Surrogate-model predictions

Compound, Theory, Remark, Result
hexagonal NiSb (10-10)/MAX-phase V2GaC (0001) stack, estimated r2SCAN+rVV10, -, work of separation per unit area 3 J/m²
α-Pt2Si (101)/cubic Mo3Si (100) stack, estimated r2SCAN+rVV10, -, work of separation per unit area 3.8 J/m²
Pm-3m ZrRu(110) on Pm-3m YMg(110), estimated r2SCAN+rVV10, -, work of separation per unit area 2.9 J/m²
hexagonal Sr (10-10)/bcc Cr (110) stack, estimated r2SCAN+rVV10, -, work of separation per unit area 1.9 J/m²
tetragonal NbTe4 (100)/fcc Al (110) stack, estimated r2SCAN+rVV10, -, work of separation per unit area 0.8 J/m²
C15 YPt2 (110)/cubic YIr2 (110) stack, estimated r2SCAN+rVV10, -, work of separation per unit area 4.5 J/m²
Pbam Ru5Si3(100) on Pmn21 Cu2ZnSiS4(110), estimated r2SCAN+rVV10, this method failed a lab check: work of separation, work of separation per unit area 1.7 J/m²
Fm-3m NaH(100) on P4/nmm WO3(001), estimated r2SCAN+rVV10, -, work of separation per unit area 0.5 J/m²
orthorhombic ScAlO3 (100)/orthorhombic SrGd2O4 (001) stack, estimated r2SCAN+rVV10, -, work of separation per unit area 1.8 J/m²
hexagonal ScB2 (10-11)/L12 HfIr3 (110) stack, estimated r2SCAN+rVV10, -, work of separation per unit area 4.7 J/m²
Pnma ZrGe(001) on C2/m Y2Si2O7(110), estimated r2SCAN+rVV10, this method failed a lab check: work of separation, work of separation per unit area 1.2 J/m²
hexagonal AlB2 (10-11)/rock-salt NaI (100) stack, estimated r2SCAN+rVV10, this method failed a lab check: work of separation, work of separation per unit area 0.3 J/m²
tetragonal Mo5Si3 (101)/wurtzite-derived Mg2PN3 (100) stack, estimated r2SCAN+rVV10, this method failed a lab check: work of separation, work of separation per unit area 2 J/m²
CrB-type TaB (010)/h-YInO3 (10-10) stack, estimated r2SCAN+rVV10, this method failed a lab check: work of separation, work of separation per unit area 3.5 J/m²
P4/nmm PrOI(001) on Fm-3m Mg2Sn(111), estimated r2SCAN+rVV10, -, work of separation per unit area 0.3 J/m²
L12 Ni3Si (100)/hexagonal Ti2InN (0001) stack, estimated r2SCAN+rVV10, -, work of separation per unit area 5.5 J/m²
tetragonal Mo3B2 (100)/cubic PbS (111) stack, estimated r2SCAN+rVV10, this method failed a lab check: work of separation, work of separation per unit area 1.5 J/m²
cubic TiIr3 (110)/rhombohedral RbSmO2 (10-14) stack, estimated r2SCAN+rVV10, this method failed a lab check: work of separation, work of separation per unit area 1.5 J/m²
bcc Ra (110)/bcc Nb (110) stack, estimated r2SCAN+rVV10, -, work of separation per unit area 1.4 J/m²
Heusler Co2MnGe (110)/cubic Si (110) stack, estimated r2SCAN+rVV10, this method failed a lab check: work of separation, work of separation per unit area 3.5 J/m²
hexagonal Co (0001)/tetragonal HfH2 (112) stack, estimated r2SCAN+rVV10, -, work of separation per unit area 3.2 J/m²
P4/nmm ZrS(001) on F-43m TbNiSb(110), estimated r2SCAN+rVV10, this method failed a lab check: work of separation, work of separation per unit area 1.1 J/m²
body-centered tetragonal In (110)/cubic Fe (100) stack, estimated r2SCAN+rVV10, -, work of separation per unit area 2.7 J/m²
hexagonal Tc (10-11)/hexagonal Zr (10-11) stack, estimated r2SCAN+rVV10, -, work of separation per unit area 4.8 J/m²
Pm-3n V3Ge(110) on P63/mmc Mg(0001), estimated r2SCAN+rVV10, -, work of separation per unit area 2.3 J/m²
Zr-terminated SrZrO3 (010) (orthorhombic perovskite structure)/Na (110) interface, estimated r2SCAN+rVV10, this method failed a lab check: a work of adhesion's change between two substrates, interface separation energy 0.7 J/m²
R-3m LiPb(01-12) on I4/mcm W5Si3(110), estimated r2SCAN+rVV10, -, work of separation per unit area 2.1 J/m²
Cmcm TaB(010) on R-3m KErTe2(0001), estimated r2SCAN+rVV10, this method failed a lab check: work of separation, work of separation per unit area 0.5 J/m²
Td-WTe2 (001)/fcc Ag (110) stack, estimated r2SCAN+rVV10, -, work of separation per unit area 0.9 J/m²
cubic ScAl3 (100)/δ-NbN (100) stack, estimated r2SCAN+rVV10, -, work of separation per unit area 2 J/m²
cubic LuPd (111)/cubic Xe (111) stack, estimated r2SCAN+rVV10, this method failed a lab check: work of separation, work of separation per unit area 0.2 J/m²
tetragonal NbAs (101)/rhombohedral TlSbTe2 (10-14) stack, estimated r2SCAN+rVV10, this method failed a lab check: work of separation, work of separation per unit area 1.7 J/m²